Surrogate-model predictions

| crystal | theory | work of separation [J/m²] |
|---|---|---|
| Cu3Au(100) [Pm-3m] grown on MoTe2(001) [P21/m] | ML-r2SCAN+rVV10 | 1.3 |
| Co2Al9(001) [P21/c] grown on Th(111) [Fm-3m] | ML-r2SCAN+rVV10 | 2.9 |
| PdSb2(111) [Pa-3] grown on CoSn(0001) [P6/mmm] | ML-r2SCAN+rVV10 | 2.8 |
| LaCuO2(11-20) [R-3m] grown on Ca4As2O(001) [I4/mmm] | ML-r2SCAN+rVV10 | 0.9 |